Machine-learning estimates (not first-principles results)

compound & symmetry & functional & double refraction for 589 nm light \\
\hline
titanium lead fluoride (TiPb2F8) & #12 & ML-r²SCAN+rVV10 shifted to the HSE06 gap & 0.05 \\